Surrogate-model predictions

ML-predicted HSE run on monoclinic hafnium(IV) oxide, Be_Hf–Fᵢ center finished: pairing energy (Be_Hf⁰ + Fᵢ⁻¹ → (Be_Hf-Fᵢ)⁻¹, > 0 is attractive) = 1.98 eV
estimated r²SCAN run on wurtzite beryllium monoxide, migration of the Zr interstitial, neutral charge state finished: migration barrier = 1.58 eV